Surrogate-model predictions

1. tetragonal MoSi$_{2}$ (101) deposited on α-Ga (111): ML-estimated r2SCAN+rVV10 W$_{sep}$ 2.37 J m⁻²
2. fcc Pd(110) on top of rhombohedral RbLaS2(0001): ML-estimated r2SCAN+rVV10 (remark: this method failed a lab check: work of separation) W$_{sep}$ 0.35 J m⁻²
3. α-Ti$_{2}$Se (110) deposited on 1T-PtTe$_{2}$ (0001): ML-estimated r2SCAN+rVV10 W$_{sep}$ 1.95 J m⁻²
4. cubic SnTe (111) deposited on hexagonal BaAgP (11$\bar{2}$0): ML-estimated r2SCAN+rVV10 W$_{sep}$ 1.02 J m⁻²